Surrogate-model predictions

Q: What does surrogate r²SCAN+rVV10 give for a P2<sub>1</sub>3 PtAl(111)/Im-3m Fe(110) stack?
A: The separation work is 3.4 J m⁻².

Task: estimate the surrogate r²SCAN+rVV10 result for an I-42d ZnSnSb<sub>2</sub>(110)/C2/m Ga<sub>4</sub>GeO<sub>8</sub>(001) stack.
Answer: separation work 0.91 J m⁻²

Task: estimate the surrogate r²SCAN+rVV10 result for an I4/mcm CuAl<sub>2</sub>(110)/P4/nmm HfSiS(001) stack.
Answer: separation work 0.61 J m⁻²

Task: estimate the surrogate r²SCAN+rVV10 result for a F-43m GaAs(100)/Pm-3m TlCl(100) stack.
Answer: separation work 0.35 J m⁻²

Q: What does surrogate r²SCAN+rVV10 give for a Pm-3m Ca<sub>3</sub>SnO(110)/R-3c AlF<sub>3</sub>(01-12) stack?
A: The separation work is 0.61 J m⁻².

Q: What does surrogate r²SCAN+rVV10 give for a Fm-3m Pd(100)/Pm-3m YPt<sub>3</sub>(110) stack?
A: The separation work is 3.94 J m⁻².

Q: What does surrogate r²SCAN+rVV10 give for an I4/mmm NbPd<sub>3</sub>(101)/I4<sub>1</sub>/amd Sn(110) stack?
A: The separation work is 3.19 J m⁻².

Q: What does surrogate r²SCAN+rVV10 give for a P6<sub>3</sub>/mmc Co(10-11)/Fddd RuAl<sub>2</sub>(001) stack (remark: this method failed a lab check: work of separation)?
A: The separation work is 3.91 J m⁻².

Task: estimate the surrogate r²SCAN+rVV10 result for a Cmc2<sub>1</sub> Cs<sub>2</sub>S<sub>3</sub>(010)/P4/nmm PrSF(001) stack.
Answer: separation work 0.27 J m⁻²

Q: What does surrogate r²SCAN+rVV10 give for an Im-3m Ta(110)/R-3c LaAlO<sub>3</sub>(10-14) stack (remark: this method failed a lab check: work of separation)?
A: The separation work is 1.85 J m⁻².

Q: What does surrogate r²SCAN+rVV10 give for a Pnma CoB(110)/Fd-3m PrPt<sub>2</sub>(100) stack?
A: The separation work is 3.82 J m⁻².

Q: What does surrogate r²SCAN+rVV10 give for the Na<sub>2</sub>O(110)–Ir(001) interface (remark: this method failed a lab check: a work of adhesion's change between two substrates)?
A: The ideal work of separation (W<sub>sep</sub>) is 1.72 J m⁻².